Learned estimates of DFT results for possibly hypothetical materials:

[ML-r2SCAN] TiRe–AlGaN2(10-10) interface: specific interface energy γ_i = 0.95 J m-2